Surrogate-model predictions

compound  theory  remark  result
film of A15 Nb$_3$Au (100) on cubic Rb$_2$SnCl$_6$ (100)  ML-predicted r2SCAN+rVV10  this method failed a lab check: work of separation  work of interfacial separation 0.61 J/m²
film of MoSi2-type TaNi$_2$ (110) on tetragonal Zr$_5$Te$_4$ (110)  ML-predicted r2SCAN+rVV10  -  work of interfacial separation 1.95 J/m²
Pnma TiB(001) on P4/mbm Nb3Si2(100)  ML-predicted r2SCAN+rVV10  -  work of interfacial separation 4.06 J/m²
Sc(0001) on TiSi(210) (FeB structure)  ML-predicted r2SCAN+rVV10  this method has passed no lab check, and failed one on pairs that react  work of separation (WoS) 3.03 J/m²
P63/mmc Zr(0001) on P6/mmm SrAg5(0001)  ML-predicted r2SCAN+rVV10  -  work of interfacial separation 2.86 J/m²
film of rhombohedral ZrCl$_2$ (0001) on PbFCl-type LaSF (001)  ML-predicted r2SCAN+rVV10  -  work of interfacial separation 0.23 J/m²
film of α2-Ti$_3$Al (10-10) on cubic LaCd (111)  ML-predicted r2SCAN+rVV10  -  work of interfacial separation 2.62 J/m²
P63/mmc Ti2AlC(0001) on P-3m1 Hf2N2S(0001)  ML-predicted r2SCAN+rVV10  this method failed a lab check: work of separation  work of interfacial separation 3.48 J/m²